ML-DFT-r2SCAN gives Ag<sub>5</sub>AlSe (space group P4/mmm, no. 123) an average acoustic velocity of 1.84 km s⁻¹.

ML-r2SCAN+rVV10 predicts that Li<sub>2</sub>Pb<sub>3</sub>(CO<sub>3</sub>)<sub>3</sub>F<sub>2</sub> (space group P6<sub>3</sub>/mmc, no. 194) has a C<sub>44</sub> of 20.5 GPa.

ML-DFT-r2SCAN gives MgSnWO<sub>6</sub> (space group P321, no. 150) a vibrational free energy F<sub>vib</sub> at T = 50 K of 72.9 meV/atom.

ML-DFT-r2SCAN gives Hf<sub>2</sub>TiW<sub>8</sub>Na (space group P3m1, no. 156) (remark: probably metallic, and in good metals electrons carry most of the heat) a κ<sub>min</sub> of 0.722 W/mK.

ML-DFT-r2SCAN gives Mn<sub>2</sub>Ni<sub>3</sub>PdGe<sub>4</sub> (space group P-4m2, no. 115) a smallest principal plasma frequency of 3.50 eV.

ML-r2SCAN+rVV10 gives Rb<sub>6</sub>BiS<sub>4</sub> (space group P6<sub>3</sub>mc, no. 186) a density of states at the Fermi level of 0.142 per eV per atom.

ML-DFT-r2SCAN gives BaSrO3 (space group P-1) an E<sub>coh</sub> of 4.85 eV/atom.

ML-DFT-r2SCAN predicts that the (011) surface plane of ScIrO<sub>4</sub> (space group P2<sub>1</sub>/c, no. 14) has an occupied surface-state energy relative to the VBM of 0.160 eV.

ML-DFT-r2SCAN predicts that K2MgO2 (space group Ibam) has an energy difference between the first and second conduction bands of 2.57 eV.

ML-r2SCAN shifted to the HSE06 gap+SOC predicts that TlPbCl<sub>3</sub> (space group Cmcm, no. 63) has an absorption threshold for vertical transitions at α = 10 μm⁻¹ of 3.79 eV.

ML-DFT-r2SCAN gives Y<sub>2</sub>Ni<sub>3</sub>Cu (space group R-3m, no. 166) an interband part of Im ε(ω) at a photon energy of 2 eV of 21.9.

ML-DFT-r2SCAN gives Sc<sub>2</sub>Sr<sub>6</sub>Zr (space group P6/mmm, no. 191) a maximum plasma energy ħω_p of 2.11 eV.